Estimated by a model fitted to DFT

hexagonal NiSb (101̄0)/cubic ScAs (100) by ML-estimated r2SCAN+rVV10 → work of separation W_sep 0.69 J/m2
CsCl-type TmTl (111)/trigonal CaMg₂Sb₂ (0001) by ML-estimated r2SCAN+rVV10 (remark: this method failed a lab check: work of separation) → work of separation W_sep 1.21 J/m2
Pnma SrCaGe(001) on R-3 ZnSnF6(01-12) by ML-estimated r2SCAN+rVV10 → work of separation W_sep 1.88 J/m2
rutile RuO₂ (100)/monoclinic Ga₄GeO₈ (001) by ML-estimated r2SCAN+rVV10 (remark: this method failed a lab check: work of separation) → work of separation W_sep 1.51 J/m2